Machine-learned estimates follow: all values approximate what the named method would give, and none is a calculation or measurement. Some random noise has been added.

The entry for Au(001) on tugarinovite-type MoO2(010) with a sheet density of 5.6e14 H atoms per cm² where the two meet (remark: this method has passed no lab check, and failed one on pairs that react) records the ML-predicted r2SCAN+rVV10 work of separation (relaxed separated slabs minus the joined interface, per unit area, with the impurity on its preferred side) as about 0.6 J/m².
For Na(110) deposited over Mn at 6.6 atoms per nm² on rock salt-type BaO(001) (remark: this method failed a lab check: a work of adhesion's change between two substrates), the film-substrate work of separation (including relaxation, with the impurity remaining on the surface where it is more stable) at the ML-predicted r2SCAN+rVV10 level of theory is 0.8 J/m2.
Here the dopant segregation energy (best interface site relative to the semiconductor interior, negative if the interface is preferred) for the Nb3Au2 (relaxed from COD 1510447)/SiGe(110) heterointerface hosting substitutional B on the Si site (remark: an idealized interface) is given by ML-predicted r2SCAN as -1.0 eV.
In this work, the neutral complex binding energy for the first-neighbour pair formed by S at a site normally held by N and As at a site normally held by N in BN (P63/mmc) at the ML-predicted HSE06 level is 1.52 eV.
Note that the ML-predicted r2SCAN bulk-to-interface transfer energy (dopant energy at the best interface site minus that in the semiconductor) for the Hf interstitial located at the SiGe(110)/Sc3Si5 boundary (remark: an idealized interface) is -2.7 eV.
In this work, the interfacial segregation energy for the Pt interstitial at the interface of Sr on Si(111) (remark: an idealized interface) at the ML-predicted r2SCAN level is -3.32 eV.
Applied to the interface between Re(0001) and Si3N4(0001) (β-silicon nitride structure) containing 2.0 atoms/nm² of Cl (remark: not checked against measurements), ML-predicted r2SCAN gives the relaxed work of separation (cost per unit area of detaching the film, with the impurity on the more favourable face) as 1.9 J/m².
This section concerns the Ta(110)/N-ended Ta2N(-12-11) (ε-Fe2N structure) stack with 8.8 O atoms per square nanometre between the layers (remark: not checked against measurements), whose relaxed separation work (lower of the values for leaving the impurity on the film or on the substrate) in ML-predicted r2SCAN is 2.06 J/m2.
Going by ML-predicted HSE06, the defect binding energy (pair and separate parts all uncharged, positive means bound) for C substituting for Si and a single Br atom replacing Si in adjacent positions in the SiGe (F-43m) lattice should be 0.5 eV.
For a system consisting of substitutional Ga on the Si site at the plane of contact between Au2Ga and Si(001) (remark: an idealized interface), the ML-predicted r2SCAN interfacial segregation energy (energy at the preferred interface site, taking the semiconductor interior as zero) is -0.3 eV.
For a system consisting of the interface between In(101) and B-ended CuAl2-type Mo2B(001) containing an amount of Mg equivalent to 0.75 ML (remark: this method has passed no lab check, and failed one on pairs that react), the ML-predicted r2SCAN+rVV10 film-substrate work of separation (including relaxation, with the impurity remaining on the surface where it is more stable) is 1.84 J/m².
Applied to an interstitial S atom at the interface that Si(001) forms with amorphous Sc0.9Al0.1O1.5 (remark: an idealized interface; a learned potential made the glass), ML-predicted r2SCAN gives the segregation energy (dopant energy at the best interface site minus that inside the semiconductor) as about -2.12 eV.
For a system consisting of a layer of Pt(001) on a substrate of matlockite-type BiOCl(001) with 4.0 atoms of O per square nanometre sandwiched between them (remark: not checked against measurements), the ML-predicted r2SCAN work of separation is 0.02 J/m².
Turning to a pair of adjacent defects in zinc-blende ZnS comprising an extra Cu atom between lattice sites and the Cd_Zn substitutional defect, the ML-predicted HSE06 pair binding energy (neutral charge states, negative if unbound) amounts to 1.2 eV.
Property: impurity-modified work of separation; system: a layer of Co(0001) on a substrate of fluorite-type ThO2(111) with B at an areal density of 7.4 nm^-2 sandwiched between them (remark: this method failed a lab check: a work of adhesion's change between two substrates); ML-predicted r2SCAN+rVV10 value: 1.6 J/m2.
